Values estimated by a neural network for materials that may not exist (not first-principles results).

AgSbBr$_4$ (space group P2/m)
functional: ML-r2SCAN+rVV10 shifted to the HSE06 gap
Δn(589 nm): 0.23

K$_3$HTe$_2$O$_8$ (space group C2/m)
functional: ML-r2SCAN shifted to the HSE06 gap
Δn(589 nm): 0.08